Estimated by a model fitted to DFT

- cubic Ta(100) grown on rhombohedral B(01-12): ML-estimated r2SCAN+rVV10 (remark: this method failed a lab check: work of separation) work of separation 4.4 J m⁻²
- orthorhombic MoP2(021) grown on cubic TbTe(100): ML-estimated r2SCAN+rVV10 work of separation 1.5 J m⁻²
- hexagonal Co(0001) grown on cubic Pd13Te3(111): ML-estimated r2SCAN+rVV10 work of separation 2.9 J m⁻²
- tetragonal InGaSb2(100) [zincblende (110)] grown on cubic C(111): ML-estimated r2SCAN+rVV10 work of separation 2.7 J m⁻²
- cubic K3OI(110) grown on cubic GeTe(110): ML-estimated r2SCAN+rVV10 work of separation 0.3 J m⁻²
- R-3c GaF3(0001) on Immm Li2PdO2(001): ML-estimated r2SCAN+rVV10 work of separation 0.8 J m⁻²
- I4/mmm TaNi2(001) on Pm-3m BaSnO3(100): ML-estimated r2SCAN+rVV10 (remark: this method failed a lab check: work of separation) work of separation 2.2 J m⁻²
- Fm-3m Al(100) on Fm-3m Co(100): ML-estimated r2SCAN+rVV10 work of separation 4.3 J m⁻²
- cubic ThSe(100) grown on orthorhombic BaTiO3(010): ML-estimated r2SCAN+rVV10 (remark: this method failed a lab check: work of separation) work of separation 1.5 J m⁻²
- trigonal HfTe2(0001) grown on orthorhombic Ba2ZnSb2(110): ML-estimated r2SCAN+rVV10 (remark: this method failed a lab check: work of separation) work of separation 0.5 J m⁻²
- W(110) (Im-3m) grown on tetragonal La2O2Te(103): ML-estimated r2SCAN+rVV10 (remark: this method failed a lab check: work of separation) work of separation 1.5 J m⁻²
- Fm-3m YP(100) on Fm-3m Ni(110): ML-estimated r2SCAN+rVV10 work of separation 2.6 J m⁻²
- orthorhombic TaNi3(001) grown on cubic Mo3Ga(110): ML-estimated r2SCAN+rVV10 work of separation 4.5 J m⁻²
- P63/mmc Ti2InN(0001) on P4/nmm SnO(001): ML-estimated r2SCAN+rVV10 (remark: this method failed a lab check: work of separation) work of separation 1.8 J m⁻²
- cubic Al(111) grown on cubic Rb2O(100): ML-estimated r2SCAN+rVV10 (remark: this method failed a lab check: work of separation) work of separation 0.4 J m⁻²
- orthorhombic MoGe2(100) grown on orthorhombic CuSe2(010): ML-estimated r2SCAN+rVV10 work of separation 1.4 J m⁻²
- hexagonal Pd2Si(11-21) grown on monoclinic MoO2(100): ML-estimated r2SCAN+rVV10 work of separation 1.8 J m⁻²
- hexagonal FeSn(0001) grown on cubic MgSe(100): ML-estimated r2SCAN+rVV10 (remark: this method failed a lab check: work of separation) work of separation 1 J m⁻²
- hexagonal CrSb(10-10) grown on tetragonal MnAl(001): ML-estimated r2SCAN+rVV10 work of separation 2.6 J m⁻²
- hexagonal Ta2AlC(0001) grown on hexagonal TaS2(0001): ML-estimated r2SCAN+rVV10 work of separation 2.9 J m⁻²
- cubic Al(110) grown on monoclinic In6S7(100): ML-estimated r2SCAN+rVV10 (remark: this method failed a lab check: work of separation) work of separation 1.3 J m⁻²
- cubic Cs(110) grown on hexagonal Cr2AlC(10-10): ML-estimated r2SCAN+rVV10 work of separation 0.8 J m⁻²
- cubic ScNi2(100) grown on cubic Co2FeGa(111): ML-estimated r2SCAN+rVV10 work of separation 4.7 J m⁻²
- hexagonal TaSi2(10-11) grown on orthorhombic BaSi2O5(100): ML-estimated r2SCAN+rVV10 (remark: this method failed a lab check: work of separation) work of separation 0.6 J m⁻²